Estimates, from a fitted model

Columns: ML-estimated band gap energy [electron volts]; ML-estimated mean atomic volume [Å³]; ML-estimated Debye temperature [kelvins]
CsSnBF6: 5.74 17.20 183
Li2Zn0.94Mg0.06SnSe4: 2.01 24.5 239
Ca0.94Hg0.06HCl (P4/nmm, #129): 4.24 17.34 349
TlHg2.85Sr0.15Sb2Br3: 1.59 31.3 117
calcium nickel copper sulfide (CaNi0.95Cu0.05S2): 0.55 18.61 348
Sc4Si3Ag6Te9S6: 1.23 24.8 191
WClO: 1.72 16.92 262
potassium cobalt sulfide (K2Co3S4): 1.08 21.0 250
K2CdSiS4: 3.50 25.1 235
La1.9Nd0.1MnSe2O2: 1.60 20.2 265
FeSbW2O8: 1.75 12.42 349
Zr0.79Ti0.21S3: 1.64 20.2 304
K5SiAs3: 1.33 31.1 196
AgAs0.76Bi0.24S2: 1.54 21.6 194
KGeSb: 0.67 31.8 218
lithium gold selenide (LiAuSe4): 1.05 22.7 196